Estimates, from a fitted model

For each compound: ML-estimated band gap [eV]; ML-estimated room-temperature thermal conductivity [W/(m K)]; ML-estimated bulk modulus [GPa]; ML-estimated Debye temperature θ_D [K]; ML-estimated thermal expansion coefficient [ppm/K]
Gd0.98Fe0.4Sn0.6O3: 2.30 3.07 164 420 8
Na3Eu3AlSb4: 0.76 1.23 30.2 190 20
BaIr0.5Mn0.5O3: 0.42 1.96 129 330 13
Na3Sb0.25P0.75: 1.25 1.43 25.1 320 32
Ta6Fe3C2O22: 2.45 2.53 158 430 5.1
HgICl: 3.11 0.433 13.3 100 38
Na2Hg3Si1.94Se0.06S8: 2.86 0.59 32.2 200 15
K0.2Na0.8OH: 5.07 2.76 23.5 370 26
Ta2Zn3Se9: 1.46 1.57 28.4 190 13
Sr2ScAsO6: 4.04 4.67 166 570 9
MgSr2SO6: 6.14 3.39 125 540 13
LiIn0.99Al0.01Te2: 1.85 2.95 27.9 170 10
Ti0.8685Er0.0965V0.068Cl1.967: 1.66 1.93 26.1 250 20
In0.2Ga0.8SnAsSe: 0.88 1.72 40.1 210 10
Pb0.55Sr0.45FeO3: 1.33 2.80 153 400 10
CdCu2SnSe3.13S0.87: 1.07 1.91 60 230 9